Estimates, from a fitted model

For each compound: ML-estimated band gap [electron volts]; ML-estimated thermal conductivity [W/(m K)]; ML-estimated Debye temperature θ_D [K]; ML-estimated highest optical mode frequency [cm^-1]; ML-estimated melting point T_m [kelvin]
Na0.2K0.8LuTe2 = 2.34, 1.56, 176, 161, 1500
Ce3Gd0.04Si1.96Se8Cl = 2.13, 0.81, 221, 456, 1500
Be0.2Zn0.8Se = 3.11, 5.0, 294, 483, 1600
SnSeO4 (No. 62) = 4.39, 3.17, 262, 868, 970
GeP2 = 1.47, 13.1, 346, 427, 990
Al0.87Y0.13N = 4.87, 5.1, 755, 844, 2300
YbSBr = 2.66, 2.06, 179, 292, 1400
Cs9ScGa4HgSe13 = 2.32, 0.405, 139, 310, 1100